Formula & Symmetry & Method & Plasma frequency [eV] \\
\hline
SrCu4P3 & P4/mmm & ML-DFT (r2SCAN) & 4.2 \\